compound  space group  method  ρ × λ (best axis) [×10⁻¹⁶ Ω m²]
ScRh₂P₂  I4/mmm  ML-r²SCAN  13.4
La₂RhPd₆Lu  R3̄m  ML-r²SCAN  25.1
Ni3Ga11  Immm  ML-r²SCAN  12.0
MnCo₅Pt₄  P2₁/m  ML-r²SCAN  9.1
ScCoC₂  P4/nmm  ML-r²SCAN  25.0
V₄Ga₃Ge  P4/mmm  ML-r²SCAN  14.3
SrIr₂Au₁₀  P2₁/m  ML-r²SCAN  16.5
OMg3Cu  P21/m  ML-r²SCAN  12.0
LaSc₉CO₁₁  R3̄m  ML-r²SCAN  18.2
YAg₂Si₂  I4/mmm  ML-r²SCAN  19.4
La2CuZn  Amm2  ML-r²SCAN  15.2
Mg₂Ag₂Al  Immm  ML-r²SCAN  9.8
Ca₄GeAs  I4₁/amd  ML-r²SCAN  30.9
La₂Pd₅Ga₄  Pmm2  ML-r²SCAN  14.2
Ga₁₀Fe₂Ir₉Rh₃  P3̄m1  ML-r²SCAN  21.0
La2Cd3Ag3Pt7  P-62m  ML-r²SCAN  16.0